# Neural-network predictions for real and hypothetical materials

ML-HSE predicts that HfGa2ZnS6 [P-1, triclinic] has an estimated band gap of 2.07 eV.

ML-RPBE predicts that a (001)-oriented surface of Ir5MgSc6 [Immm, orthorhombic] has an adsorption energy of H by RPBE of -0.78 eV.

ML-r²SCAN gives Sr2Dy2O5 [Cmce] (at 300 K) an isotopically pure lattice thermal conductivity of 2.71 W/(m K).

ML-r²SCAN gives ZrGa2 on top of GaAs(110) an interface energy of 0.85 J/m².